Surrogate-model predictions

Calculations on a magnesium–boron defect pair (Mg$_{\mathrm{Si}}$–B$_{\mathrm{C}}$) in 4H-CSi (P6$_{3}$mc, hexagonal) with surrogate HSE yield an E$_{bind}$ for (B$_{\mathrm{C}}$-Mg$_{\mathrm{Si}}$)$^{2-}$ from B$_{\mathrm{C}}^{1-}$ + Mg$_{\mathrm{Si}}^{1-}$ (positive means attraction) of 0.07 eV.

Calculations on a nitrogen–yttrium defect pair (N$_{\mathrm{i}}$–Y$_{\mathrm{Hf}}$) in monoclinic HfO$_{2}$ (P2$_{1}$/c, monoclinic) with ML-HSE yield an E$_{bind}$ for (Y$_{\mathrm{Hf}}$-N$_{\mathrm{i}}$)$^{1-}$ from Y$_{\mathrm{Hf}}^{1-}$ + N$_{\mathrm{i}}^{0}$ (positive means attraction) of 0.25 eV.